amorphous 87.6SiO2–12.4La2O3 (mol%)
functional: ML-r²SCAN
remark: a learned potential made the glass
formation energy per atom (ΔEf): -3.09 eV per atom

ScGaAl2O6 (space group I4/m)
functional: ML-HSE
estimated VBM–CBM gap: 5.61 eV

amorphous 24.2Al2O3–39.8ZrO2–36PbO (mol%)
functional: ML-r2SCAN with HSE06's shift
remark: a learned potential made the glass; this method failed a lab check
estimated optical band gap (Tauc): 3.76 eV

alpha-elemental chromium, dilute Al impurity
functional: ML-r²SCAN
solution energy relative to the elemental solute: -0.40 eV

Zr8Fe7Ge24Os (space group P222_1)
functional: ML-r²SCAN
electron-phonon resistivity at 300 K: 105 μΩ-cm

Bi in Ag at 700 K
functional: ML-r²SCAN
Gibbs free energy of grain boundary segregation: -0.32 eV

amorphous 33.1B2O3–19.4Al2O3–38.7SiO2–8.9La2O3 (mol%)
functional: ML-r2SCAN+rVV10
remark: a learned potential made the glass
formation energy per atom (E_form): -2.95 eV per atom

KTa0.5Nb0.5O3/BaHf0.25Sn0.75O3, (001) orientation, at the in-plane lattice constant of LaScO3
functional: an ML model of a dielectric-dependent hybrid + SOC
remark: this method failed a lab check
conduction band lineup (BaHf0.25Sn0.75O3 measured from KTa0.5Nb0.5O3): 1.17 eV

germanium(IV) selenide (space group Fdd2), substitutional Pd on the Ge site
functional: an ML model of the study of a defect (r2SCAN+rVV10, against HSE06's band edges, with one trapped carrier's self-interaction removed)
remark: further charges may be stable
defect formation enthalpy at mid-gap EF under the growth conditions most favourable to the defect: 1.61 eV

Er2CoP9O27 (space group P2)
functional: ML-HSE06, on the structure from r2SCAN+U
high-frequency dielectric constant: 2.65

BiWS3 (space group P6_3mc)
functional: ML-r2SCAN+rVV10
estimated VBM–CBM gap: 0.00 eV

GaP (space group Fm-3m), (100) surface
functional: an ML model of the study of adsorption in HSE06+D4 (starting from r2SCAN's structures)
ΔE_ads of O (HSE06-D4): 0.44 eV

(113) GaGe14Bi surface (space group F222)
functional: ML-r²SCAN
WF: 4.60 eV

beta-beryllium monoxide, H in an interstitial position, Δμ at the growth limit of lowest defect ΔHf
functional: ML-r2SCAN with HSE06 band edges
remark: further charges may be stable
defect formation energy with EF halfway between the VBM and CBM: 3.31 eV

BaScF6 (space group P-1)
functional: ML-r²SCAN
hole effective mass mp*: 8.7 m0

a-Si0.67Ba0.33O0.176N0.996
functional: ML-r2SCAN+rVV10
remark: a learned potential made the glass
elastic modulus (E): 101 GPa

MoTe2 monolayer on a TiSe2 electrode
functional: ML-r2SCAN+rVV10
energy per unit area to separate the interface into unrelaxed slabs: 0.30 J/m2

Cu60Ni15Ta16Zr9 metallic glass
functional: ML-r²SCAN
remark: a learned potential made the glass
mass density ρm: 10.38 g/cm3

ScFCl2 (space group P312)
functional: ML-HSE
estimated VBM–CBM gap: 5.51 eV

a-As57Ga43
functional: ML-r2SCAN+rVV10
remark: a learned potential made the glass
mass density ρm: 5.22 g/cm3

MgP4Te (space group P2_1), substitutional Se on the P site
functional: ML-HSE
remark: further charges may be stable
acceptor level (0/−) above Ev: 0.89 eV

(011) CaSn2O4 surface (space group Imma), from the bulk band edges
functional: ML-r²SCAN
VBM depth below vacuum: 3.36 eV

BeGaBO4 (space group R-3)
functional: ML-r²SCAN
E_f: -2.50 eV per atom

K2ScSbS4 (space group P1)
functional: ML-r2SCAN+rVV10
electron band mass: 0.84 m0

CH8AsN3O4 (space group P2_1/c), native O interstitial
functional: ML-DD-RSH-CAM
remark: further charges may be stable
acceptor level (0/−) above Ev: 4.99 eV

a-Nb51Se32S17
functional: ML-r2SCAN with HSE06's shift
remark: a learned potential made the glass; this method failed a lab check
estimated optical band gap (Tauc): 2.37 eV

a-W77N13Mo10
functional: ML-r²SCAN
remark: a learned potential made the glass; the modulus is about 15% above a fully relaxed glass's
elastic modulus (E): 231 GPa

Bi2Sb2MoWO12 (space group C2/c)
functional: ML-r2SCAN+rVV10
estimated VBM–CBM gap: 2.44 eV

(0001) Zr2Ni3Al surface (space group P6_3/mmc)
functional: ML-r²SCAN
WF: 3.51 eV

Mo(AsO4)2 (space group P-3m1)
functional: ML-r2SCAN+rVV10
hole effective mass mp*: 5.2 m0

Zr6Cu7Zn16 (space group Fm-3m), (111) surface
functional: ML-r²SCAN
surface energy per unit area: 1.69 J/m2

zinc-blende ZnTe(110)/palmierite-type Ba3V2O8(0001) heterojunction
functional: ML-r2SCAN+rVV10 with HSE06 band edges
valence band lineup (ZnTe measured from Ba3V2O8): 0.50 eV